# Output of a DFT surrogate for materials that may not exist

ML-r2SCAN+rVV10 run on monolayer MoS2/WSi2(110) interface finished: unrelaxed work of adhesion = 0.95 J/m²
ML-r2SCAN+rVV10 run on monolayer MoSe2/MoSi2(110) interface finished: unrelaxed work of adhesion = 0.78 J/m²